In place of calculations or measurements, all entries below give a machine-learned model's estimate of what the named method would yield. Some random noise has been added.

ML-estimated r²SCAN+rVV10 interfacial work of separation (both surfaces relaxed, impurity retained by the one that binds it more strongly) for the interface between Ba(110) and TaN-terminated Ta2N(10-11) containing C impurities at 6.3e14 cm⁻² (remark: this method has passed no lab check, and failed one on pairs that react): about 1.9 J/m2.
The ML-estimated r²SCAN prediction for the interfacial work of separation of the Pd(111)/β-silicon nitride-type Si3N4(10-10) interface after the addition of F at a coverage of 3/4 ML (remark: not checked against measurements) is about 0.60 J/m2.
For Co(0001) on Y2O3(110) with 11.4 atoms/nm² of S between them (remark: this method failed a lab check: a work of adhesion's change between two substrates), ML-estimated r²SCAN+rVV10 gives the work of adhesion (energy per area to part the interface into relaxed surfaces, leaving the impurity where the energy is lower) as 0.59 J/m2.
Estimated work of separation (relaxed, with the impurity staying on whichever surface gives the lower energy) for Sn(100) deposited over 10.8 atoms of C per square nanometre on W-terminated WC(0001) (remark: this method has passed no lab check, and failed one on pairs that react) (ML-estimated r²SCAN+rVV10): about 1.89 J/m2.
Here the work of separation for Sr(001)/BaO-terminated BaZrO3(001) with 1.94 ML of B between film and substrate (remark: this method failed a lab check: a work of adhesion's change between two substrates) is given by ML-estimated r²SCAN+rVV10 as 0.8 J/m2.
If you need the interfacial work of separation for the interface between Cu(111) and Pd2Si(10-11) containing Si at 12.9 atoms per nm² (remark: this method has passed no lab check, and failed one on pairs that react), ML-estimated r²SCAN+rVV10 gives 2.2 J/m2.
For Ti(0001) deposited over S at 8.2 atoms per nm² on LaScO3(010) (remark: this method failed a lab check: a work of adhesion's change between two substrates), the work of separation at the ML-estimated r²SCAN+rVV10 level of theory is 1.6 J/m2.
ML-estimated r²SCAN relaxed work of adhesion for AgMg(110) in contact with Mg-terminated MgB2(0001) across an interface containing F at an areal density of 6.7 nm^-2 (remark: not checked against measurements): about 0.9 J/m2.
Estimated work of adhesion (energy per area to part the interface into relaxed surfaces, leaving the impurity where the energy is lower) for the Ag(001)/CaF2(111) boundary decorated with N impurities at 1.2e15 cm⁻² (remark: not checked against measurements) (ML-estimated r²SCAN): 0.03 J/m2.
Density functional theory with ML-estimated r²SCAN puts the relaxed work of separation (impurity left on the energetically preferred surface) for the Sr(001)/Ti-terminated TiB2(0001) junction incorporating 9.9 N atoms per square nanometre (remark: not checked against measurements) at about 2.6 J/m2.
Evaluating the work of separation for Ru(0001) in contact with B-terminated NbB2(0001) across an interface containing Cl at a dose of 8.6e14 cm^-2 (remark: this method has passed no lab check, and failed one on pairs that react) with ML-estimated r²SCAN+rVV10 gives about 0.71 J/m2.
Estimated work of separation after relaxation for In(101) on BaWO4(001) with B impurities at 1.2e15 cm⁻² trapped beneath the film (remark: not checked against measurements) (ML-estimated r²SCAN): about 0.33 J/m2.
For the interface between Sb(0001) and La2SiO5(100) containing 1.9e14 O atoms per square centimetre (remark: not checked against measurements), the relaxed separation work (lower of the values for leaving the impurity on the film or on the substrate) expected from ML-estimated r²SCAN is 0.57 J/m2.
Result for the Nb(110)/Ta-terminated tungsten carbide-type TaN(0001) stack with Mn at an areal density of 12.4 nm^-2 between the layers (remark: not checked against measurements), ML-estimated r²SCAN level, impurity-modified work of separation: 4.9 J/m2.
As for the Sn(100)/Li3PO4(110) interface after the addition of Cl at 1.08 monolayer coverage (remark: this method failed a lab check: a work of adhesion's change between two substrates), the interfacial work of separation with ML-estimated r²SCAN+rVV10 comes out at about 0.5 J/m2.
